Values estimated by a neural network for real and hypothetical materials (not first-principles results)

With ML-r²SCAN, we obtain for the Ni-Rh-Zn compound NiRhZn3 in Cmcm, #63 an imaginary part of the interband dielectric function at 0.5 eV of 53.
Calculations on SiBMo3C3 in P-6m2, #187 with ML-GGA-PBEsol yield an electronic DOS g(EF) of 0.338 per eV per atom.
With ML-HSE06 + SOC, we obtain for In0.1875Al0.0625Ga0.75As/Al0.875Ga0.125P0.625Sb0.375 on Si(110) a predicted bandgap of Al0.875Ga0.125P0.625Sb0.375 of 0.70 eV.
Calculations on Y2Sc4Si6O21 in R-3, #148 with ML-r²SCAN shifted to the HSE06 gap yield a predicted absorption onset relative to the band gap of 0.090 eV.
With ML-r²SCAN, we obtain for the Au-La-Zn-Ni compound AuLa2ZnNi in Cm, #8 a N(EF) of 0.77 per eV per atom.
Calculations on the calcium nickel fluoride CaNi2F6 in P-31m, #162 with ML-r²SCAN yield an in-plane (ab) electron effective mass of 14.3 m₀.
With ML-r²SCAN, we obtain for the Ca-Co-Sn compound CaCoSn4 in P21/m, #11 a volume-normalised absorption cross-section of a small spherical particle in water over 700–1350 nm of 3.77 μm²/μm³.
With ML-r²SCAN with HSE06 band edges, we obtain for ErAu deposited on InGaP2(001) (remark: this method failed a lab check; 4f levels left out) a p-type barrier height of 1.21 eV.
Calculations on the Mg-Mn-Ga compound Mg2MnGa3 in Cmcm, #63 with ML-r²SCAN yield a maximum spin moment within an atomic sphere of 3.12 μ_B.
With ML-r²SCAN, we obtain for the (111) surface of scandium phosphide ScP3 in Pm-3m, #221 a tensile surface stress τ averaged over in-plane directions of 1.25 N/m.
With ML-r²SCAN+U, we obtain for the (100) surface of barium manganese fluoride Ba2MnF6 in I4/mmm, #139 an energy of occupied surface states above the valence band maximum of 0.192 eV.
With ML-r²SCAN, we obtain for the indium gallium nickel germanide InGa3NiGe3 in Amm2, #38 a total magnetic moment per atom of 0.000 Bohr magnetons per atom.
With ML-DD-r²SCANH with spin-orbit coupling, we obtain for CaCs2S2 in P-3m1 an excess of the smallest direct bandgap over the fundamental bandgap at the DD-r2SCANH level of 0.194 eV.
Calculations on the Hg-Ti-Pt compound Hg4TiPt5 in P4/mmm, #123 with ML-r²SCAN yield a theoretical density of 16.9 g/cc.
With ML-r²SCAN, we obtain for Cd2La2O5 in Ima2 a Young's modulus E of 104 GPa.
Calculations on the cesium vanadium gold antimonide Cs3VAu2Sb2 in Pm, #6 with ML-r²SCAN+rVV10 shifted to the HSE06 gap yield a theoretical maximum power conversion efficiency of a 0.5 μm thick solar cell from direct absorption of 28.7 %.